Q: What does ML-r²SCAN+rVV10 give for manganese silicon telluride (P-31c)?
A: The volume is 27.4 Å³ per atom.

Q: What does ML-HSE give for Ho(TeO3)Br(101) (Pnma) (from the bulk band edges) (remark: 4f levels left out)?
A: The electron affinity is 3.03 eV.

Q: What does ML-r²SCAN give for Sc2ZrWRu4 (R-3m)?
A: The cohesive energy with spin-orbit coupling is 6.24 eV/atom.

Task: estimate the ML-r²SCAN with HSE06 band edges result for hydrogen at an interstitial site in AgZn3InS5 (P1) (at the chemical potential limit most favorable to the defect) (remark: further charges may be stable).
Answer: formation energy with Fermi level at valence band top (charge -1) 3.95 eV